Machine-learning estimates, not calculations

At the surrogate r2SCAN+rVV10 level, Fm-3m LaMg3(111) on Fm-3m YH2(110) shows an interface separation energy of 1.8 J m-2.

According to surrogate r2SCAN+rVV10, P4/mmm CoPt(001) on Im-3m Mo(110) has an interface separation energy of 5.6 J m-2.

According to surrogate r2SCAN+rVV10, cubic TiN(100)/cubic CaTe(100) (remark: this method failed a lab check: work of separation) has an interface separation energy of 0.5 J m-2.

According to surrogate r2SCAN+rVV10, tetragonal BaSrTi2O6(100) [perovskite (110)]/orthorhombic LaFeO3(100) has an interface separation energy of 2.9 J m-2.

According to surrogate r2SCAN+rVV10, P6/mmm ScB2(11-20) on P-421m BaS3(100) (remark: this method failed a lab check: work of separation) has an interface separation energy of 2.6 J m-2.

At the surrogate r2SCAN+rVV10 level, tetragonal NbAs(001)/cubic LaSn3(100) shows an interface separation energy of 3.5 J m-2.

According to surrogate r2SCAN+rVV10, cubic CoGa(110)/rhombohedral BaTiF6(11-20) (remark: this method failed a lab check: work of separation) has an interface separation energy of 0.4 J m-2.

At the surrogate r2SCAN+rVV10 level, rhombohedral perovskite LaCuO3(10-14)/hexagonal HfB2(10-11) shows an interface separation energy of 4.1 J m-2.

At the surrogate r2SCAN+rVV10 level, cubic Laves phase YNi2(100)/cubic Fe(100) shows an interface separation energy of 3.4 J m-2.

At the surrogate r2SCAN+rVV10 level, zircon-type NbBO4(110)/cubic LaN(100) shows an interface separation energy of 0.9 J m-2.

According to surrogate r2SCAN+rVV10, cubic RuAl(110)/orthorhombic Cr3C2(100) has an interface separation energy of 4.6 J m-2.

At the surrogate r2SCAN+rVV10 level, palmierite-type Ba3P2O8(0001)/rhombohedral IrF3(01-12) shows an interface separation energy of 0.5 J m-2.

At the surrogate r2SCAN+rVV10 level, orthorhombic perovskite SrRuO3(010)/hexagonal Ti(10-10) shows an interface separation energy of 6.6 J m-2.

At the surrogate r2SCAN+rVV10 level, rhombohedral B(01-12)/cubic Tl2PtCl6(100) shows an interface separation energy of 1.1 J m-2.

According to surrogate r2SCAN+rVV10, orthorhombic TiGe2(010)/face-centered cubic Rh(100) has an interface separation energy of 4.2 J m-2.

According to surrogate r2SCAN+rVV10, monoclinic Li3TaO4(001)/cubic PbSe(100) has an interface separation energy of 0.6 J m-2.

At the surrogate r2SCAN+rVV10 level, tetragonal BiOF(001)/scheelite-type SrZnF4(101) shows an interface separation energy of 0.7 J m-2.

According to surrogate r2SCAN+rVV10, tetragonal TaO2(110)/hexagonal TaSi2(0001) has an interface separation energy of 2 J m-2.

At the surrogate r2SCAN+rVV10 level, tetragonal CoGa3(111)/cubic BaF2(111) (remark: this method failed a lab check: work of separation) shows an interface separation energy of 0.5 J m-2.

At the surrogate r2SCAN+rVV10 level, hexagonal Sr(0001)/orthorhombic BaZnF4(110) (remark: this method failed a lab check: work of separation) shows an interface separation energy of 1.9 J m-2.

According to surrogate r2SCAN+rVV10, tetragonal FePt(100)/TiAl3-type NbGa3(112) has an interface separation energy of 3.8 J m-2.

At the surrogate r2SCAN+rVV10 level, cubic ZnTe(100)/cubic BaSnO3(110) shows an interface separation energy of 0.9 J m-2.

At the surrogate r2SCAN+rVV10 level, P-3m1 La2O3(0001) on R-3m KErS2(0001) shows an interface separation energy of 0.3 J m-2.

At the surrogate r2SCAN+rVV10 level, orthorhombic Y3Ge4(001)/tetragonal Ir3Si(110) shows an interface separation energy of 4.2 J m-2.